Estimated by a model fitted to DFT

ML-r2SCAN+rVV10 predicts that P4/mmm Ba2Nb5O9(001) on P4/nmm TmOI(001) (remark: this method failed a lab check: work of separation) has a work of interfacial separation of 0.8 J/m^2.
ML-r2SCAN+rVV10 predicts that cubic TiC(100) on β-Co(111) has a work of interfacial separation of 3.3 J/m^2.